{"compound": "Mg3P2(110) [Ia-3] on BaAgAs(10-10) [P-62m]", "method": "ML-r²SCAN+rVV10", "remark": "this method failed a lab check", "work of separation [J/m²]": 1.1}
{"compound": "Na(100) [Im-3m] on Ta2Ni(110) [I4/mcm]", "method": "ML-r²SCAN+rVV10", "remark": "this method failed a lab check", "work of separation [J/m²]": 1.5}